Estimated by a model fitted to DFT

Compound & Space group & System & Method & Remark & Result \\
\hline
rutile GeO2 & - & C_Ge–H_i center & ML-predicted HSE06 hybrid DFT & - & binding energy (positive if they attract) (C_Ge(0) + H_i(+1) + 2 e⁻ → C_Ge–H_i(-1)) 1.52 eV \\
wurtzite ZnO & P63mc & Ba on Zn's site next to interstitial Ni & ML-predicted HSE06 hybrid DFT & - & binding energy (positive if they attract) (Fermi level at the valence band's top) 0.1 eV \\
2H-MoS2 & - & K_Mo–v_S center & estimated HSE06 hybrid DFT & - & binding energy (positive if they attract) (Fermi level at mid-gap) 1.88 eV \\
alpha-quartz SiO2 & - & Na_Si–v_O center & surrogate HSE06 hybrid DFT & shallow levels aren't counted & transition level above valence band (+3/+1) 0.05 eV \\
CuAu-I ordered In0.5Ga0.5As & P-4m2, no. 115 & v_In–Mn_i center, an ordered alloy & ML-estimated HSE06 hybrid DFT & shallow levels aren't counted & transition level above valence band (+1/0) 0.05 eV \\
wurtzite AlN & P63mc & Ag on Al's site next to C on N's site & estimated HSE06 hybrid DFT & - & binding energy (positive if they attract) (Ag_Al(-1) + C_N(-1) → Ag_Al–C_N(-2)) 0.38 eV \\
4H-SiC & - & Ag_C–Ge_Si center & surrogate HSE06 hybrid DFT & - & binding energy (positive if they attract) (Fermi level at mid-gap) 0.21 eV \\
ZrSiO4 & I41/amd & Fe migration by the interstitial mechanism, zircon-type, charge +1 & surrogate r2SCAN meta-GGA & - & migration barrier 0.41 eV \\
zinc-blende ZnTe & F-43m, no. 216 & diffusion of interstitial Ru, q=0 & surrogate r2SCAN meta-GGA & - & migration barrier 0.86 eV \\
WC-type TaN & P-6m2, no. 187 & S–vacancy pair moving on the Ta sublattice & ML-predicted r2SCAN meta-GGA & - & migration barrier 3.71 eV \\
h-BN & P63/mmc & Ta on B's site next to interstitial C & ML-estimated HSE06 hybrid DFT & - & binding energy (positive if they attract) (Ta_B(0) + C_i(0) → Ta_B–C_i(0)) 3.28 eV \\
wurtzite GaN & P6_3mc, no. 186 & Mo_Ga–Ga_i center & estimated HSE06 hybrid DFT & shallow levels aren't counted & transition level below conduction band (+5/+4) 3.07 eV \\
rutile SnO2 & P4_2/mnm, no. 136 & diffusion of interstitial I, q=+3 & ML-predicted HSE06 hybrid DFT & - & migration barrier 1.31 eV \\
zinc-blende GaAs & - & v_Ga–Na_i center & ML-predicted HSE06 hybrid DFT & - & binding energy (positive if they attract) (v_Ga(-2) + Na_i(+1) → v_Ga–Na_i(-1)) 1 eV \\
rhombohedral LaAlO3 & R-3c, no. 167 & diffusion of interstitial Pd, q=+1 & estimated r2SCAN meta-GGA & - & migration barrier 1.72 eV \\
alpha-Al2O3 & R-3c, no. 167 & Sb_Al–O_i center & surrogate HSE06 hybrid DFT & shallow levels aren't counted & transition level above valence band (-2/-4) 7.59 eV \\
periclase (MgO) & - & In_Mg–P_Mg center & ML-predicted HSE06 hybrid DFT & - & binding energy (positive if they attract) (Fermi level at the valence band's top) -0.96 eV \\
Cu2O & Pn-3m, no. 224 & C_O–Ni_i center & ML-HSE06 hybrid DFT & shallow levels aren't counted & transition level above valence band (+2/+1) 0.03 eV \\
HfO2 & Pca2_1, no. 29 & Sc_Hf–W_Hf center & ML-predicted HSE06 hybrid DFT & - & binding energy (positive if they attract) (Sc_Hf(-1) + W_Hf(-3) → Sc_Hf–W_Hf(-4)) -0.29 eV \\
tetragonal SrTiO3 & - & Ga_Ti–Mo_Sr center & ML-estimated HSE06 hybrid DFT & - & binding energy (positive if they attract) (Ga_Ti(-1) + Mo_Sr(+1) → Ga_Ti–Mo_Sr(0)) 0.09 eV \\
zinc-blende CdTe & - & Be_Cd–In_Cd center & surrogate HSE06 hybrid DFT & - & binding energy (positive if they attract) (Be_Cd(0) + In_Cd(+1) → Be_Cd–In_Cd(+1)) 0.07 eV \\
Nb & Im-3m & B migration by the vacancy mechanism, bcc, on Nb's site, paired with a vacancy of Nb & ML-r2SCAN meta-GGA & - & migration barrier 1.14 eV \\
beta-Ga2O3 & C2/m & K on Ga's site next to Mo on Ga's site & ML-estimated HSE06 hybrid DFT & shallow levels aren't counted & transition level above valence band (+3/+2) 0.52 eV \\
diamond-cubic Ge & Fd-3m & Se on Ge's site next to interstitial Li & ML-HSE06 hybrid DFT & shallow levels aren't counted & transition level above valence band (+3/+1) 0.39 eV \\